Estimates for ideal, clean interfaces

ML-estimated r2SCAN+rVV10 predicts that fcc Au(111) on an α-SrTa₂O₆(100) substrate (remark: this method failed a lab check: work of separation) has an ideal work of separation of 0.6 J/m2. ML-estimated r2SCAN+rVV10 gives rhombohedral Pt₂Te₃(0001) on a tetragonal FeNi(001) substrate an ideal work of separation of 1.5 J/m2. ML-estimated r2SCAN+rVV10 gives hexagonal Zr₅Ge₃(101̄0) on a cubic YP(100) substrate an ideal work of separation of 2.2 J/m2. ML-estimated r2SCAN+rVV10 gives monoclinic MoO₂(101̄) on an orthorhombic Hf₃AlN(001) substrate an ideal work of separation of 2.8 J/m2.